Estimates, from a fitted model

# ML-estimated resistivity [μΩ cm]; ML-estimated shear modulus [gigapascals]
Ti4AlC3 34.1, 140
YFe2P2 87, 80
TaFeB 70, 180
Sn0.99Ge0.01 16.9, 19.2
NiTe2Pb 115, 20.2
TmPGa 62, 48.5
Co3GeC2 53, 98
Pd3Se4 124, 20.8
CoIr4 (Fm-3m) 11.2, 189
HfZrTaMnIrC5 139, 136
La6Mn23 215, 35.6
CeAl0.99Si1.01 71, 57
cubic Tb3Te4 (I-43d) 218, 29.0
TbCr4Al8 87, 77
EuCeAl3 81, 38.2
YbAuNi 42.8, 35.1
CaCo1.814Ni0.056As1.84Ge0.16 79, 44.1
EuNi2Te3 170, 25.4